A fitted model's guesses for materials that may not exist

When bilayer CuMn2N2H2S2Te is calculated with ML-r2SCAN+rVV10 (remark: this method failed a lab check), the reversible work of separation per unit interface area is 0.392 J m-2. When a V_As center in Ge2Si5As5 in #10 is calculated with ML-r2SCAN+rVV10 with HSE06 band edges (remark: further charges may be stable), the E(0/-1) - E_VBM is 0.44 eV. We ran ML-BEEF-vdW, on RPBE's structures on a PtFe3In2Ba3(110) slab in #225 and found that its energy of adsorption E_ad of nitrogen at the BEEF-vdW level is -0.90 eV. We ran an ML model of a learned potential on a-In–Al–O–N (39.1 at.% In, 1.6 at.% Al, 55.7 at.% O and 3.6 at.% N) and found that its ρ_mass is 4.87 g cm⁻³.